Surrogate-model predictions

wurtzite AlN in P63mc, P on Al's site next to interstitial C | ML-predicted HSE06 | E_b (Fermi energy at the valence band edge, positive means attraction) -3.23 eV
anatase TiO2 in I41/amd, Ge on Ti's site next to a vacancy of Ti | ML-HSE06 | E_b (Ge(Ti)^{0} + V(Ti)^{0} + h⁺ → (Ge(Ti)-V(Ti))^{1+}, positive means attraction) 0.64 eV
zinc-blende CdTe in F-43m, Br on Te's site next to a vacancy of Te | ML-estimated HSE06 | E_b (neutral pair from neutral constituents, positive means attraction) 0.28 eV
hafnon (HfSiO4), Ta(Hf)–N(i) center | ML-estimated HSE06 | E_b (neutral pair from neutral constituents, positive means attraction) 2.8 eV
diamond-cubic Ge in Fd-3m, #227, Cu(i)–F(i) center | surrogate HSE06 | E_b (Fermi energy at the conduction band edge, positive means attraction) 0.46 eV
ordered Hf0.5Zr0.5O2 in Pc, #7, P(Zr)–V(Zr) center, an ordered alloy | ML-predicted HSE06 | E_b (Fermi level at the host's own trapped hole's level, positive means attraction) 0.68 eV
low quartz (SiO2), As(Si)–Y(Si) center | ML-HSE06 | E_b (Fermi energy at the valence band edge, positive means attraction) -0.07 eV
alpha-Al2O3, In(Al)–N(O) center | ML-predicted HSE06 | E_b (In(Al)^{0} + N(O)^{0} → (In(Al)-N(O))^{0}, positive means attraction) 0.15 eV
zinc blende GaAs, C(Ga)–K(i) center | ML-HSE06 | E_b (Fermi energy at mid-gap, positive means attraction) -0.14 eV
zinc blende GaP, Mn(Ga)–V(P) center | ML-estimated HSE06 | E_b (Mn(Ga)^{0} + V(P)^{1+} → (Mn(Ga)-V(P))^{1+}, positive means attraction) 0.94 eV
HfO2 in Pca21, interstitial C next to interstitial H | ML-predicted HSE06 | E_b (C(i)^{2-} + H(i)^{1-} → (C(i)-H(i))^{3-}, positive means attraction) 0.4 eV
beta-Ga2O3 in C2/m, #12, La(Ga)–W(Ga) center | ML-HSE06 | E_b (La(Ga)^{0} + W(Ga)^{0} → (La(Ga)-W(Ga))^{0}, positive means attraction) 0.1 eV
InGaZnO4 in P2/m, Ta on Ga's site next to a vacancy of O, an ordered alloy | ML-predicted HSE06 | E_b (neutral pair from neutral constituents, positive means attraction) -0.15 eV
β-Si3N4 in P63/m, #176, C(Si)–Te(N) center | ML-predicted HSE06 | E_b (neutral pair from neutral constituents, positive means attraction) 3.67 eV
4H-SiC in P63mc, #186, N(C)–Sb(Si) center | ML-predicted HSE06 | E_b (N(C)^{1+} + Sb(Si)^{1+} → (N(C)-Sb(Si))^{2+}, positive means attraction) -0.71 eV
zinc blende Si0.5Ge0.5 in F-43m, #216, Au(Ge)–P(Si) center, an ordered alloy | ML-HSE06 | E_b (Fermi energy at the conduction band edge, positive means attraction) 1.13 eV